Approximate values from a learned model (not calculations)

[ML-r²SCAN] Cr47FeC48 [P-62m]: bulk modulus = 333 GPa
[ML-r²SCAN] amorphous Co73Y27 (remark: a learned potential made the glass; the modulus is about 15% above a fully relaxed glass's): Young's modulus = 85 GPa
[an ML model of the study of a defect (r2SCAN, against HSE06's band edges)] Cu2In2SeS3 [C2], interstitial H (remark: further charges may be stable): defect's formation energy in mid-gap, under the growth that favours it = 1.36 eV
[ML-r2SCAN+U+rVV10] Ti14H28CoLi2O20 [P-1]: electron effective mass = 13.1 m_e
[ML-r2SCAN+rVV10 with HSE06 band edges] magnesium(0001) in contact with fluorite-structured thorium dioxide (110): electron barrier = 2.02 eV
[ML-r²SCAN] Hf2Ga/aluminum nitride (10-10) interface: interface energy = 1.51 J/m²
[ML-r²SCAN] monoclinic HfO60Ti23Zn12(110) surface [No. 8]: ionization potential = 7.15 eV
[ML-r²SCAN] rhombohedral NbW6(11-26) surface [No. 148]: work function = 4.16 eV
[ML-OFR2] V4Mg3Co [Pmmm]: predicted band gap = 0.00 eV
[ML-r²SCAN] amorphous Ge42In20S31Te7 (remark: a learned potential made the glass): static dielectric constant = 27.2
[ML-r²SCAN] molybdenum mononitride/diamond(001) interface: interface energy = 0.99 J/m²
[ML-r2SCAN+rVV10] film of palladium(II) selenide (100) [P42/mbc] on Y2MoO6(100) [C2/c] (remark: this method failed a lab check): work of separation = 0.73 J/m²
[ML-r²SCAN] tetragonal Au4CoPd2Zn5 [No. 123]: shear modulus = 33.4 GPa
[ML-r²SCAN] rhombohedral Ba2Ga15Mn2 [No. 166]: bulk modulus = 57 GPa
[ML-r²SCAN] rhombohedral CaCd3O12Sn4 [No. 155] (remark: without LO-TO splitting): highest zone-center phonon = 698 cm-1
[ML-r²SCAN] hexagonal BiC2Hf4In [No. 187]: shear modulus = 82 GPa
[ML-r²SCAN] Mg2HgZnS4 [I-42m], Zn and Hg on each other's sites, charge: 0: energy to exchange two nearby atoms = 0.00 eV
[ML-r²SCAN] Co(Sn) alloy at 550 K: free energy of segregation to grain boundaries = -0.65 eV
[ML-GGA-PBEsol] AgTiIn2 [P4/mmm]: bulk modulus = 100 GPa
[ML-r²SCAN] cubic Ni8PdS8(110) surface [No. 225]: work function = 5.24 eV
[ML-r²SCAN] tetragonal MnO4Pb2 [No. 135]: hole mass = 2.52 m_e
[ML-r²SCAN] monoclinic Ag5Ga4 [No. 12]: formation energy = 0.06 eV/atom
[ML-r2SCAN+U] FrCoPdF6 [Imma]: electron effective mass = 5.7 m_e
[ML-r²SCAN] amorphous Fe36P35Co26Si3 (remark: a learned potential made the glass): formation energy = -0.22 eV/atom
[ML-r²SCAN] Co3Cr on amorphous ZrO2 with 7 O/nm² between them (remark: a learned potential made the glass): unrelaxed work of separation = 2.63 J/m²
[ML-r2SCAN+rVV10] monoclinic Br5Ca2Li(100) surface [No. 12]: ionization potential = 7.56 eV
[ML-r²SCAN] tetragonal B4TaTi8 [No. 87], neutral B monovacancy, B-rich growth conditions: formation energy = 3.01 eV
[ML-r2SCAN with HSE06's shift] amorphous Te30Ge28In28Si14 (remark: a learned potential made the glass; this method failed a lab check): predicted Tauc gap = 0.34 eV
[ML-r2SCAN+U and HSE06] AlCrW2O8 [Cm]: static dielectric constant = 17.0
[ML-r²SCAN] Zr8Tc4Ni3Rh [C2/m]: plasma frequency = 3.47 eV
[ML-r²SCAN] orthorhombic CoSc3Si3(100) surface [No. 62]: surface energy = 1.73 J/m2
[ML-r²SCAN] amorphous hafnium silicate covered by Re3Ru (remark: a learned potential made the glass; this method failed a lab check): effective work function = 4.45 eV